Ba4MgIn (space group P4/mmm, No. 123); ML-r²SCAN; ⟨ε2^inter⟩ (800–2500 nm) 26.0